## ordered AgTe0.5S1.5 in Cmc21
ML-r²SCAN+rVV10 results
hole effective mass m_h*: 1.66 m₀

## CeKO(AsO4) in C2/c
ML-r²SCAN results
hole effective mass m_h*: 3.4 m₀

## InAl4As5 in C2
ML-HSE06 with spin-orbit coupling where it matters, averaged at 300 K, over all directions results
average effective mass of holes with the HSE06 hybrid functional: 0.55 m₀

## In3Mg3O6(BO3)2 in P-62m
ML-r²SCAN results
hole effective mass m_h*: 6.9 m₀

## Rb2NaIn3Te6 in C2
ML-r²SCAN+rVV10 results
hole effective mass m_h*: 0.96 m₀

## Ba3Ta2O5N2 in Cmc21
ML-r²SCAN+rVV10, averaged at 300 K results
⟨m_h*⟩: 1.31 m₀

## RbLi6GeF10 in Fm-3m
ML-r²SCAN results
hole effective mass m_h*: 11.2 m₀

## Tl2InTiBr6 in P-1
ML-r²SCAN+U+rVV10 results
hole effective mass m_h*: 2.33 m₀

## Gd2SiO5 in P21/c
ML-r²SCAN results
hole effective mass m_h*: 5.1 m₀

## Li2Eu2ZrSi2O10 in Pnma
ML-r²SCAN results
hole effective mass m_h*: 8.5 m₀

## PtN2Se2 in C2/m
ML-r²SCAN+rVV10 results
hole effective mass m_h*: 1.68 m₀

## Cs7KP4Br28 in Fm-3m
ML-r²SCAN+rVV10 results
hole effective mass m_h*: 1.84 m₀

## NaBO2 in Im-3
ML-r²SCAN results
hole effective mass m_h*: 7.8 m₀

## HfZr3Tl8Cd4Se16 in I-42m
ML-r²SCAN+rVV10 results
hole effective mass m_h*: 0.89 m₀

## Mg3ZnRu6O16 in P-1
ML-r²SCAN+U results
hole effective mass m_h*: 5.3 m₀

## SmTiF7 in P21/c
ML-r²SCAN results
hole effective mass m_h*: 24.9 m₀

## K16Sb6TeSe10 in P63/mmc
ML-r²SCAN+rVV10 results
hole effective mass m_h*: 4.4 m₀

## HfCrFeGa in F-43m
ML-r²SCAN results
hole effective mass m_h*: 0.52 m₀

## C10H10Cl6N2O2U in P-1
ML-r²SCAN+rVV10 results
hole effective mass m_h*: 10.9 m₀

## Ca4AsNPo in Cmcm
ML-r²SCAN+rVV10 results
hole effective mass m_h*: 0.52 m₀

## C8H2Mn2O6 in P-1
ML-r²SCAN+rVV10 results
hole effective mass m_h*: 22.3 m₀

## Ba3Ga2As4 in C2/c
ML-r²SCAN results
hole effective mass m_h*: 0.43 m₀

## MgInSmO4 in R3m
ML-r²SCAN results
hole effective mass m_h*: 2.92 m₀

## Ba2GaSnP in P21/m
ML-r²SCAN+rVV10 results
hole effective mass m_h*: 0.242 m₀